compound  symmetry  functional  lattice vibrational free energy at 1000 K [meV per atom]
Na$_3$Ta(O$_2$)$_4$  I$\bar{4}$2m, No. 121  ML-r²SCAN  -245
Co$_2$CdSnSe$_2$S$_2$  C2, No. 5  ML-r²SCAN  -414
La8Ti5Tc3O28  R-3m  ML-r2SCAN+U  -234
Ga$_3$Pt  Pm$\bar{3}$n, No. 223  ML-r²SCAN  -459
Na$_2$ZnLa$_6$O$_{11}$  C2/c, No. 15  ML-r²SCAN  -310
Y$_2$Fe$_2$O$_5$  Pna2$_1$, No. 33  ML-r²SCAN  -253
In$_2$Cu$_2$SnB$_2$O$_{10}$  C2/m, No. 12  ML-r²SCAN  -171
Sr2Y2Se5  P-1  ML-r2SCAN+rVV10  -455
Ca$_{16}$Bi$_{31}$AsO$_{64}$  Cm, No. 8  ML-r²SCAN  -310
Ca$_3$MoO$_6$  R3, No. 146  ML-r2SCAN+U  -218
MnGe2Cl6  C2  ML-r2SCAN+U+rVV10  -446
Tm$_3$CdAu$_7$  P$\bar{6}$2m, No. 189  ML-r²SCAN  -556
CaGa  I4/mmm  ML-r²SCAN  -439
Ra2AlSi4B3O16  C2/c  ML-r²SCAN  -126
K3Ba2LaAlSbSe9  Pm  ML-r2SCAN+rVV10  -489
Lu$_2$Co$_2$Ge$_3$S$_6$O$_{31}$  P2$_1$, No. 4  ML-r²SCAN  -164
AuSr2O6  P-1  ML-r2SCAN+U  -267
V$_2$Mn$_3$O$_8$  C2/m, No. 12  ML-r2SCAN+U  -212
Y$_2$PtAs$_2$  R$\bar{3}$m, No. 166  ML-r²SCAN  -450
KHO$_2$N$_3$  P2$_1$/c, No. 14  ML-r²SCAN  -141
Ag$_2$GaBS$_4$  I$\bar{4}$, No. 82  ML-r²SCAN  -345
SrMn(SeO$_4$)$_2$  R$\bar{3}$, No. 148  ML-r2SCAN+U  -248
iron tellurate (Fe$_2$TeO$_6$)  P4$_2$/mnm, No. 136  ML-r2SCAN+U  -178
MgZnSe2  P-4m2  ML-r²SCAN  -401
CaLaMnFeO6  Pc  ML-r2SCAN+U  -224
ReSeS  F-43m  ML-r²SCAN  -310
NaCaF3  P21/c  ML-r²SCAN  -308
ZrRhP  Pnma, No. 62  ML-r²SCAN  -322
Ag$_2$SrGeS$_4$  Pmn2$_1$, No. 31  ML-r²SCAN  -432
yttrium orthoferrite (YFeO$_3$)  Pnma, No. 62  ML-r²SCAN  -219
Tl4SiS4  Cc  ML-r2SCAN+rVV10  -510
Be$_{15}$Re$_6$OsC$_{11}$N$_2$  P$\bar{1}$, No. 2  ML-r²SCAN  -103